At the ML-r2SCAN and r2SCAN+rVV10 level, Fr2GaSbO [Pbam, orthorhombic] shows an optical reflectivity at photon energies below Eg of 0.180.
According to ML-r2SCAN and r2SCAN+rVV10, RbH (rubidium hydride) [Fm-3m, cubic] has an optical reflectivity at photon energies below Eg of 0.0582.